Estimates, from a fitted model

# ML-estimated specific resistance [μΩ cm]; ML-estimated formation enthalpy [eV atom⁻¹]; ML-estimated highest optical phonon frequency [cm⁻¹]; ML-estimated melting temperature T_m [K]
ErFe2B2C 98 -0.46 960 2006
Tl(MnP)2 196 -0.34 370 1210
Tb3FeB7 90 -0.62 830 2309
Ni3Ba2Se2 178 -1.02 250 1358
Ce2.95Pr0.05InC0.934N0.025 (Pm-3m) 173 -0.53 330 1506
Ag6In5 14.1 -0.05 160 651
SnW 79 0.15 230 1860
TaS0.3Te1.7 252 -0.54 320 1483